Values estimated by a neural network for possibly hypothetical materials

ML-HSE06 + spin-orbit coupling predicts that Si0.03125Ge0.96875/GaAs0.5P0.5 on In0.1875Al0.8125P(001) (remark: this method failed a lab check) has a VBM of the first layer relative to the second layer of 0.9 eV.
ML-HSE06 + spin-orbit coupling predicts that InP/In0.8125Al0.1875As0.25P0.75 (substrate: AlAs(001)) (remark: this method failed a lab check) has a VBM of the first layer relative to the second layer of 0.0 eV.